# Properties predicted by machine learning for real and hypothetical materials

| compound | symmetry | case | method | remark | result |
|---|---|---|---|---|---|
| Sn₂BiF | P4/nmm | - | ML-HSE06 | - | predicted band gap 0.00 eV |
| In₀.₄₃₇₅Al₀.₅₆₂₅As₀.₈₇₅P₀.₁₂₅/Al₀.₃₇₅Ga₀.₆₂₅As₀.₀₆₂₅Sb₀.₉₃₇₅ heterojunction on a (110) GaSb substrate | - | - | ML-HSE06 with spin–orbit coupling | this method failed a lab check | valence band step from the second layer to the first layer -0.60 eV |
| Ba₃CdP₁₂N₄O₄₄ | P1 | - | ML-HSE06 | - | predicted band gap 3.79 eV |
| CaHfO₃/KNbₓSb₁₋ₓO₃ (x = 0.25) heterojunction on a (001) GdScO₃ substrate | - | - | an ML model of a dielectric-dependent hybrid with spin–orbit coupling | this method failed a lab check | conduction band step from the first layer to the second layer -3.77 eV |
| Sr₃TeTi₂O₉ | P3̄m1 | - | ML-r²SCAN | - | bulk modulus B 160 GPa |
| ScTiSbO₆ | R3̄m | - | ML-r2SCAN+rVV10 | - | electron effective mass 1.26 m_0 |
| Y2Zn2S5 | P-4m2 | - | ML-r2SCAN and HSE06 | - | ε_∞ 5.85 |
| (0001)-oriented LaRh₂Ir surface | R3̄m | - | ML-r²SCAN | - | surface energy 1.65 J/m^2 |
| CuInTe₂ (103) (I4̄2d)/AlP (111)A (F4̄3m) stack | - | - | ML-r2SCAN+rVV10 with HSE06 band edges | - | valence band step from the substrate to the film 1.21 eV |
| Dy₃Cu₃Sb₄ | I4̄3d | - | ML-HSE06 | 4f levels left out | predicted band gap 0.63 eV |
| Y₀.₆₇Si₀.₂₄Sr₀.₀₉O₁.₁₄₅N₀.₂₈₆ glass | - | - | an ML model of a learned potential | - | density 4.59 g/cm^3 |
| Mg₆GeO₈ | Fm3̄m | Al on the Mg site (Al_Mg), defect formation energy minimized over growth conditions | ML-r2SCAN with HSE06 band edges | further charges may be stable | formation energy with the Fermi level at midgap 0.24 eV |
| 26.9Ta₂O₅·26.9Ga₂O₃·30.8TiO₂·15.4GeO₂ glass | - | - | ML-r2SCAN+rVV10 | a learned potential made the glass | formation energy -2.64 eV atom⁻¹ |
| Sc₂Ti₂SiBiC₂ | P6̄m2 | - | ML-r²SCAN | - | predicted band gap 0.00 eV |
| Sc₂GaCoCuNi₃Sn₂ | P3m1 | - | ML-r²SCAN | - | ΔH_f -0.44 eV atom⁻¹ |
| RbNd2CuS4 | Cmcm | at 300 K | ML-r2SCAN+rVV10 | - | κ_L (isotopically pure) 2.52 W/m-K |
| La₅SiC₁₈ | I4/mcm | - | ML-r2SCAN+rVV10 | - | shear elastic modulus 69 GPa |
| NbMn2Al | P4/mmm | - | ML-GGA-PBEsol | - | ΔH_f -0.20 eV atom⁻¹ |
| Y₄Hf₃O₁₂ | P1̄ | Li on the Hf site (Li_Hf) | ML-DD-RSH-CAM | further charges may be stable | (0/+1) donor level above the valence band 1.86 eV |
| Bi (0001) on top of Mo₂N (101) | - | - | ML-r2SCAN+rVV10 | this method failed a lab check | work of separation 1.36 J/m^2 |
| Y₃CoN | Pm3̄m | - | ML-r2SCAN, quasi-harmonic to first order | - | α_V/3 at 300 K (r2SCAN) 9.0 ppm/K |
| KNbO₂ | R3m | - | ML-HSE06 | - | predicted band gap 2.02 eV |
| (112)-oriented BiRh₂Si₂ surface | I4/mmm | - | ML-r²SCAN | - | surface energy 1.00 J/m^2 |
| Fr₂PtBi₂ | Cmcm | - | ML-HSE06 | - | predicted band gap 1.00 eV |
| Bi₄As₂S₃ | P3̄m1 | - | ML-r2SCAN+rVV10 | without LO-TO splitting | highest phonon wavenumber at q = 0 (without LO–TO splitting) 244 cm⁻¹ |
| Nb (110) (Im3̄m) contact on BAs (100) (F4̄3m) | - | - | ML-r2SCAN+rVV10 with HSE06 band edges | this method failed a lab check | Schottky barrier height for electrons 1.14 eV |
| Ba₄Cu₃Si₂₀ clathrate | - | - | ML-r²SCAN | - | bulk modulus B 82 GPa |
| Mg₄CdS₅ | I4̄m2 | Rh on the Mg site (Rh_Mg) | ML-r2SCAN with HSE06 band edges | further charges may be stable | (0/+1) donor level above the valence band 1.25 eV |
| 64WO₃·36TeO₂ glass | - | - | ML-r2SCAN+rVV10 | a learned potential made the glass | formation energy -1.89 eV atom⁻¹ |
| Pb2RhF7 | P21/c | - | ML-r²SCAN | - | ΔH_f -2.31 eV atom⁻¹ |
| Ba₂CaGe₂O₇ | P4̄2₁m | Ba vacancy hopping, ion charge: 2, path: the easiest | ML-r2SCAN+U on a learned potential's paths | - | migration energy barrier 1.07 eV |
| KSbO₃/CaSnO₃ heterojunction on a (001) GdScO₃ substrate | - | - | an ML model of a dielectric-dependent hybrid with spin–orbit coupling | this method failed a lab check | conduction band step from the first layer to the second layer 3.16 eV |